# A fitted model's guesses for known or invented materials (not simulated directly)

At the ML-r²SCAN level, CdSiP2 (space group Pna21) shows a static dielectric constant of 11.8.
At the ML-r2SCAN+U and HSE06 level, NiTiF6 (space group R-3) shows a static dielectric constant of 6.53.
According to ML-r²SCAN, Sr29Sm2O32 (space group I4/mmm) has a static dielectric constant of 19.1.
According to ML-r²SCAN, Tb4Gd2Mg3Se12 (space group P63) has a static dielectric constant of 18.7.
According to ML-HSE06, RbAsW2O8 (space group C2/c) has a static dielectric constant of 14.0.
According to ML-r²SCAN, Ra3WO6 (space group P21/c) has a static dielectric constant of 30.6.
According to ML-r²SCAN, BaLaMgAsO6 (space group F-43m) has a static dielectric constant of 23.7.
At the ML-r²SCAN level, Zn5Ga2Hg3S5O6 (space group Pmn21) shows a static dielectric constant of 13.3.